{"compound": "interface between Hf2Au and 3C-SiC (100)", "method": "ML-r2SCAN with HSE06 band edges", "remark": "this method failed a lab check", "electron barrier [eV]": 0.25}
{"compound": "HfNi2Si2 on AlGaAs2(001)", "method": "ML-r2SCAN with HSE06 band edges", "remark": "this method failed a lab check", "electron barrier [eV]": 0.99}
{"compound": "ErPt2 on GaN(10-10)", "method": "ML-r2SCAN with HSE06 band edges", "remark": "this method failed a lab check; 4f levels left out", "electron barrier [eV]": 1.35}
{"compound": "interface between ZrRu and ZnO (0001)", "method": "ML-r2SCAN with HSE06 band edges", "remark": "this method failed a lab check", "electron barrier [eV]": -0.67}
{"compound": "interface between BePd and GaN (0001)", "method": "ML-r2SCAN with HSE06 band edges", "remark": "this method failed a lab check", "electron barrier [eV]": 0.86}
{"compound": "interface between Mg2Er and BAs (001)", "method": "ML-r2SCAN with HSE06 band edges", "remark": "this method failed a lab check; 4f levels left out", "electron barrier [eV]": 1.07}
{"compound": "interface between ScRh3 and α-Ga2O3 (11-20)", "method": "ML-r2SCAN with HSE06 band edges", "remark": "this method failed a lab check", "electron barrier [eV]": 0.59}
{"compound": "interface between SrGe and F-terminated diamond (111)", "method": "ML-r2SCAN with HSE06 band edges", "remark": "this method failed a lab check", "electron barrier [eV]": 0.44}